# Estimates from a network trained on simulations for known or invented materials (not first-principles results)

* melt-quenched amorphous Zr$_{0.37}$Zn$_{0.34}$Ge$_{0.29}$O$_x$: ML-r2SCAN with HSE06's shift (remark: a learned potential made the glass; this method failed a lab check) predicted E$_{Tauc}$ 4.63 eV
* CdSn2O5 (Cmcm), (110) surface: ML-r2SCAN VBM depth below vacuum 6.56 eV